ML-HSE06 with spin–orbit coupling predicts that the interface of AlPSb (Sb fraction 0.6875) with GaAsSb (Sb fraction 0.125), coherently strained to (001)-oriented GaAs (remark: this method failed a lab check) has a conduction band discontinuity ΔE_c (positive if higher in GaAs0.875Sb0.125) of 0.03 eV.
ML-HSE06 with spin–orbit coupling gives the interface of AlAsSb (Sb fraction 0.3125) with AlGaAs (Al fraction 0.6875), coherently strained to (001)-oriented GaAs (remark: this method failed a lab check) a conduction band discontinuity ΔE_c (positive if higher in Al0.6875Ga0.3125As) of 0.22 eV.
ML-HSE06 with spin–orbit coupling gives Si/Cd0.25Mg0.75S0.75Se0.25 on Si0.25Ge0.75(001) (remark: this method failed a lab check) a conduction band discontinuity ΔE_c (positive if higher in Cd0.25Mg0.75S0.75Se0.25) of 0.54 eV.
ML-HSE06 with spin–orbit coupling predicts that the interface of SiGe (Ge fraction 0.84375) with Si0.6875Ge0.1875Sn0.125, coherently strained to (001)-oriented Si0.15625Ge0.84375 (remark: this method failed a lab check) has a conduction band discontinuity ΔE_c (positive if higher in Si0.6875Ge0.1875Sn0.125) of -0.34 eV.
ML-HSE06 with spin–orbit coupling predicts that the interface of GeSn (Sn fraction 0.0625) with SiGe (Ge fraction 0.15625), coherently strained to (001)-oriented Si0.5Ge0.5 (remark: this method failed a lab check) has a conduction band discontinuity ΔE_c (positive if higher in Si0.84375Ge0.15625) of -0.49 eV.
ML-HSE06 with spin–orbit coupling predicts that the interface of SiGe (Ge fraction 0.6875) with InAsP (P fraction 0.5625), coherently strained to (110)-oriented In0.25Ga0.75As (remark: this method failed a lab check) has a conduction band discontinuity ΔE_c (positive if higher in InAs0.4375P0.5625) of -0.02 eV.
ML-HSE06 with spin–orbit coupling predicts that the interface of ZnMgSe (Zn fraction 0.6875) with InAlAs (In fraction 0.375), coherently strained to (001)-oriented GaAs0.8125P0.1875 (remark: this method failed a lab check) has a conduction band discontinuity ΔE_c (positive if higher in In0.375Al0.625As) of 0.09 eV.
ML-HSE06 with spin–orbit coupling gives the interface of AlGaAs (Al fraction 0.5625) with In0.4375Al0.5Ga0.0625As, coherently strained to (001)-oriented GaSb (remark: this method failed a lab check) a conduction band discontinuity ΔE_c (positive if higher in In0.4375Al0.5Ga0.0625As) of -0.12 eV.
ML-HSE06 with spin–orbit coupling gives the interface of CdTe with Hg0.375Cd0.625S0.25Te0.75, coherently strained to (001)-oriented Hg0.3125Mg0.6875Te (remark: this method failed a lab check) a conduction band discontinuity ΔE_c (positive if higher in Hg0.375Cd0.625S0.25Te0.75) of -0.68 eV.
ML-HSE06 with spin–orbit coupling predicts that In0.5625Ga0.4375As/Hg0.6875Mg0.3125S on InP(110) (remark: this method failed a lab check) has a conduction band discontinuity ΔE_c (positive if higher in Hg0.6875Mg0.3125S) of -0.28 eV.
ML-HSE06 with spin–orbit coupling gives the interface of Mg0.125Cd0.1875Zn0.6875O with MgZnO (Mg fraction 0.375), coherently strained to (0001)-oriented Mg0.0625Zn0.9375O (remark: this method failed a lab check) a conduction band discontinuity ΔE_c (positive if higher in Mg0.375Zn0.625O) of 0.80 eV.
ML-HSE06 with spin–orbit coupling gives the interface of AlAsSb (Sb fraction 0.4375) with GaAsSb (Sb fraction 0.4375), coherently strained to (001)-oriented GaAs (remark: this method failed a lab check) a conduction band discontinuity ΔE_c (positive if higher in GaAs0.5625Sb0.4375) of 0.15 eV.
ML-HSE06 with spin–orbit coupling predicts that the interface of AlGaN (Al fraction 0.8125) with In0.0625Al0.8125Ga0.125N, coherently strained to (10−10)-oriented GaN (remark: this method failed a lab check) has a conduction band discontinuity ΔE_c (positive if higher in In0.0625Al0.8125Ga0.125N) of -0.21 eV.
ML-HSE06 with spin–orbit coupling predicts that In0.5Ga0.5P/In0.25Al0.75P on GaAs(110) (remark: this method failed a lab check) has a conduction band discontinuity ΔE_c (positive if higher in In0.25Al0.75P) of -0.13 eV.
ML-HSE06 with spin–orbit coupling predicts that the interface of Hg0.5625Zn0.3125Mg0.125Se with InAs, coherently strained to (001)-oriented InP (remark: this method failed a lab check) has a conduction band discontinuity ΔE_c (positive if higher in InAs) of 0.13 eV.
ML-HSE06 with spin–orbit coupling predicts that the interface of AlAs with GaP, coherently strained to (001)-oriented AlAs0.6875P0.3125 (remark: this method failed a lab check) has a conduction band discontinuity ΔE_c (positive if higher in GaP) of 0.03 eV.
ML-HSE06 with spin–orbit coupling gives In0.125Ga0.875As/In0.1875Al0.5625Ga0.25As on GaP(110) (remark: this method failed a lab check) a conduction band discontinuity ΔE_c (positive if higher in In0.1875Al0.5625Ga0.25As) of -0.09 eV.
ML-HSE06 with spin–orbit coupling predicts that the interface of MgSeTe (Te fraction 0.0625) with InAsP (P fraction 0.875), coherently strained to (001)-oriented AlAs (remark: this method failed a lab check) has a conduction band discontinuity ΔE_c (positive if higher in InAs0.125P0.875) of -0.67 eV.
ML-HSE06 with spin–orbit coupling predicts that the interface of ZnCdSe (Zn fraction 0.375) with AlAsSb (Sb fraction 0.6875), coherently strained to (001)-oriented InP0.8125Sb0.1875 (remark: this method failed a lab check) has a conduction band discontinuity ΔE_c (positive if higher in AlAs0.3125Sb0.6875) of 0.95 eV.
ML-HSE06 with spin–orbit coupling gives the interface of InGaAs (In fraction 0.1875) with In0.0625Al0.0625Ga0.875As, coherently strained to (001)-oriented Si0.75Ge0.25 (remark: this method failed a lab check) a conduction band discontinuity ΔE_c (positive if higher in In0.0625Al0.0625Ga0.875As) of 0.16 eV.
ML-HSE06 with spin–orbit coupling gives In0.8125Al0.1875As/AlAs0.0625Sb0.9375 on GaSb(001) (remark: this method failed a lab check) a conduction band discontinuity ΔE_c (positive if higher in AlAs0.0625Sb0.9375) of 1.17 eV.
ML-HSE06 with spin–orbit coupling gives the interface of MgS with Al0.75Ga0.25As0.0625Sb0.9375, coherently strained to (001)-oriented AlAs0.375Sb0.625 (remark: this method failed a lab check) a conduction band discontinuity ΔE_c (positive if higher in Al0.75Ga0.25As0.0625Sb0.9375) of 0.10 eV.
ML-HSE06 with spin–orbit coupling predicts that the interface of Mg0.125Cd0.25Zn0.625O with MgZnO (Mg fraction 0.375), coherently strained to (0001)-oriented ZnO (remark: this method failed a lab check) has a conduction band discontinuity ΔE_c (positive if higher in Mg0.375Zn0.625O) of 0.92 eV.
ML-HSE06 with spin–orbit coupling predicts that Cd0.8125Mg0.1875Se/Al0.0625Ga0.9375Sb on ZnTe(001) (remark: this method failed a lab check) has a conduction band discontinuity ΔE_c (positive if higher in Al0.0625Ga0.9375Sb) of 0.57 eV.
ML-HSE06 with spin–orbit coupling gives the interface of MgSTe (Te fraction 0.875) with ZnMgTe (Zn fraction 0.25), coherently strained to (110)-oriented MgTe (remark: this method failed a lab check) a conduction band discontinuity ΔE_c (positive if higher in Zn0.25Mg0.75Te) of 0.03 eV.
ML-HSE06 with spin–orbit coupling predicts that the interface of SiSn (Sn fraction 0.0625) with ZnMgSe (Zn fraction 0.9375), coherently strained to (001)-oriented Si0.75Ge0.25 (remark: this method failed a lab check) has a conduction band discontinuity ΔE_c (positive if higher in Zn0.9375Mg0.0625Se) of 0.28 eV.
ML-HSE06 with spin–orbit coupling predicts that the interface of InGaAs (In fraction 0.75) with In0.4375Al0.5625As0.6875Sb0.3125, coherently strained to (001)-oriented In0.125Al0.875Sb (remark: this method failed a lab check) has a conduction band discontinuity ΔE_c (positive if higher in In0.4375Al0.5625As0.6875Sb0.3125) of 0.79 eV.
ML-HSE06 with spin–orbit coupling predicts that the interface of CdSTe (Te fraction 0.0625) with In0.75Ga0.25As0.625P0.375, coherently strained to (001)-oriented InP (remark: this method failed a lab check) has a conduction band discontinuity ΔE_c (positive if higher in In0.75Ga0.25As0.625P0.375) of -0.03 eV.
ML-HSE06 with spin–orbit coupling gives the interface of InGaAs (In fraction 0.0625) with InGaAs (In fraction 0.4375), coherently strained to (001)-oriented In0.125Al0.875As (remark: this method failed a lab check) a conduction band discontinuity ΔE_c (positive if higher in In0.4375Ga0.5625As) of -0.22 eV.
ML-HSE06 with spin–orbit coupling gives the interface of CdSTe (Te fraction 0.4375) with InAlP (In fraction 0.5625), coherently strained to (001)-oriented GaAs (remark: this method failed a lab check) a conduction band discontinuity ΔE_c (positive if higher in In0.5625Al0.4375P) of 0.65 eV.
ML-HSE06 with spin–orbit coupling predicts that the interface of AlGaSb (Al fraction 0.5625) with In0.8125Al0.1875As0.6875P0.3125, coherently strained to (001)-oriented InAs (remark: this method failed a lab check) has a conduction band discontinuity ΔE_c (positive if higher in In0.8125Al0.1875As0.6875P0.3125) of -0.96 eV.
ML-HSE06 with spin–orbit coupling gives the interface of GeSn (Sn fraction 0.09375) with Si, coherently strained to (110)-oriented Ge (remark: this method failed a lab check) a conduction band discontinuity ΔE_c (positive if higher in Si) of -0.31 eV.